Estimated by a model fitted to DFT

monoclinic HfO₂ (P2₁/c, No. 14), Sn-Mn pair (Sn(Hf)–Mnᵢ) by estimated HSE06 (remark: shallow levels aren't counted) -> transition level (4+/3+) above Ev 1.38 eV
4H-SiC, Lu-Sb pair (LuSi–SbSi) by ML-HSE06 (remark: shallow levels aren't counted) -> donor level (+/0) above Ev 0.48 eV
monoclinic ZrO₂ (P2₁/c, No. 14), Ga-Sn pair (GaO–SnZr) by estimated HSE06 (remark: shallow levels aren't counted) -> transition level (5+/3+) above Ev 1.92 eV
corundum Al₂O₃ (R3̄c, No. 167), S hopping between interstitial positions, q = 0 by estimated r2SCAN -> migration barrier 1.37 eV
GaN, Fe-Y pair (FeGa–YGa) by surrogate HSE06 -> binding energy of the complex for (Fe(Ga)–Y(Ga))⁻ formed from Fe(Ga)⁻ + Y(Ga)⁰ (positive means attraction) 0.13 eV